crystal & symmetry & system & method & result \\
\hline
YMgPdZn2 & Imm2 & - & ML-DFT-r2SCAN & mean sound velocity vm 2.21 km/s \\
Cu2ScAlTe4 & I-4 & - & ML-r2SCAN+rVV10 and r2SCAN & average ħω_LO 28.8 meV \\
P4/nmm SrTiN2(001) on Fd-3m Si(100) & - & - & ML-r2SCAN+rVV10 with HSE06 band edges & conduction band lineup (SrTiN2 measured from Si) 0.01 eV \\
beryllium silicon nitride & I-42d & T = 300 K & ML-DFT-r2SCAN & phonon frequency at which cumulative κ_lat reaches 50% of the total 198 cm-1 \\
La3B5HfO14 & P4/mbm & - & ML-DFT-HSE06 & reflectance R (hν < Eg) 0.091 \\
TiCrAl4 & P6/mmm & - & ML-DFT-r2SCAN & maximum local magnetic moment 2.83 Bohr magnetons \\
rhombohedral CdCl2(0001) grown on rhombohedral Ca2Pt3O8(0001) & - & - & ML-r2SCAN+rVV10 with HSE06 band edges & conduction band lineup (CdCl2 measured from Ca2Pt3O8) -1.59 eV \\
silicon sesquioxide & P-1 & - & ML-r2SCAN, of the electrons alone, at long wavelengths & birefringence 0.117 \\